For Rb3Te3AsO13, the room-temperature ML-estimated energy gap is 3.1 eV.